Approximate values from a learned model:

ML-r²SCAN gives In and Mg on each other's sites in MgIn2O4 (space group Pnma) (charge: 0) a formation energy of a close antisite pair of 0.8 eV. ML-r²SCAN gives Nb and Si on each other's sites in ZrNbSi2 (space group P21/c) (charge: 0) a formation energy of a close antisite pair of 4.0 eV. ML-r2SCAN+rVV10 gives Bi/Ca site exchange in Ca2BiSb2 (space group P4/mbm) (charge: 0) a formation energy of a close antisite pair of 1.5 eV. ML-r²SCAN predicts that Mo and Ir on each other's sites in MgIrMo4 (space group Pmma) (charge: 0) has a formation energy of a close antisite pair of 0.5 eV. ML-r²SCAN predicts that Ga/Cd site exchange in CdGa2WO7 (space group P1) (charge: 0) has a formation energy of a close antisite pair of 1.0 eV. ML-r²SCAN predicts that Zn/Zr site exchange in Zr4ZnSb2 (space group Cmcm) (charge: 0) has a formation energy of a close antisite pair of 2.5 eV. ML-r²SCAN gives Zr/Zn site exchange in Na6ZrZn4F18 (space group P2_1) (charge: 0) a formation energy of a close antisite pair of 0.9 eV. ML-r²SCAN gives Sn/Al site exchange in SnAl8 (space group C2/m) (charge: 0) a formation energy of a close antisite pair of 0.1 eV. ML-r²SCAN gives Fe and Ta on each other's sites in TaFeSi (space group Ima2) (charge: 0) a formation energy of a close antisite pair of 1.5 eV. ML-r2SCAN+rVV10 gives Ag and Hg on each other's sites in Ag2HgSnS4 (space group I-42m) (charge: 0) a formation energy of a close antisite pair of 0.1 eV. ML-r²SCAN predicts that In/La site exchange in LaIn2GaTe6 (space group P1) (charge: 0) has a formation energy of a close antisite pair of 1.1 eV. ML-r2SCAN+rVV10 gives Ge/As site exchange in germanium arsenide (space group P6_3/m) (charge: 0) a formation energy of a close antisite pair of 1.1 eV. ML-r2SCAN+U gives W/Cu site exchange in Cu2WO4 (space group R-3) (charge: 0) a formation energy of a close antisite pair of 5.1 eV. ML-r²SCAN gives Li and Mn on each other's sites in LiMn2O4 (space group P213) (charge: 0) a formation energy of a close antisite pair of 1.3 eV. ML-r²SCAN gives Hf/Tm site exchange in TmHf3C2Se2 (space group P3m1) (charge: 0) a formation energy of a close antisite pair of -0.1 eV. ML-r²SCAN gives Ca/W site exchange in CaGeWO6 (space group Pna2_1) (charge: 0) a formation energy of a close antisite pair of 4.9 eV. ML-r2SCAN+rVV10 gives S/As site exchange in NbAsS5 (space group P-1) (charge: 0) a formation energy of a close antisite pair of 1.7 eV. ML-r²SCAN predicts that Pd/Zn site exchange in ZnFe4Pd3 (space group P4/mmm) (charge: 0) has a formation energy of a close antisite pair of 0.0 eV. ML-r²SCAN predicts that Ca and Al on each other's sites in CaAl3CuSn2Ru (space group Cmcm) (charge: 0) has a formation energy of a close antisite pair of 1.7 eV. ML-r²SCAN gives Nb/Si site exchange in Y3Nb4Si12 (space group Cmce) (charge: 0) a formation energy of a close antisite pair of 3.2 eV. ML-r²SCAN gives Ta/V site exchange in TaVFe (space group Cmcm) (charge: 0) a formation energy of a close antisite pair of 0.2 eV. ML-r²SCAN predicts that Sc/Ti site exchange in ScTiFe4 (space group F-43m) (charge: 0) has a formation energy of a close antisite pair of 0.0 eV. ML-r²SCAN predicts that F/Ag site exchange in LiAg(BF4)2 (space group P-3m1) (charge: 0) has a formation energy of a close antisite pair of 2.1 eV. ML-r²SCAN gives Ba/Mn site exchange in Ba3Mn(CO3)F7 (space group Cmcm) (charge: 0) a formation energy of a close antisite pair of 4.1 eV. ML-r2SCAN+rVV10 gives P/S site exchange in GeP2S6 (space group R3) (charge: 0) a formation energy of a close antisite pair of 2.9 eV. ML-r2SCAN+rVV10 gives Eu/Mn site exchange in EuMn2Br5 (space group I4/mcm) (charge: 0) a formation energy of a close antisite pair of 1.0 eV. ML-r²SCAN gives Al/Mo site exchange in Rh2MoAl (space group Fm-3m) (charge: 0) a formation energy of a close antisite pair of 0.3 eV. ML-r2SCAN+rVV10 gives Te/Sn site exchange in SnAs2Te4 (space group Cmcm) (charge: 0) a formation energy of a close antisite pair of 0.6 eV. ML-r2SCAN+U predicts that Ta and Y on each other's sites in YTaF7 (space group P21/c) (charge: 0) has a formation energy of a close antisite pair of 1.5 eV. ML-r²SCAN predicts that Sr/Ga site exchange in SrGaN (space group P4/nmm) (charge: 0) has a formation energy of a close antisite pair of 3.5 eV. ML-r2SCAN+rVV10 predicts that Sb and Se on each other's sites in Sr2Sb2Se6 (space group P21/c) (charge: 0) has a formation energy of a close antisite pair of 1.9 eV. ML-r²SCAN predicts that Ca and Zn on each other's sites in Ca3Zn3Te2O12 (space group Ia-3d) (charge: 0) has a formation energy of a close antisite pair of 2.6 eV.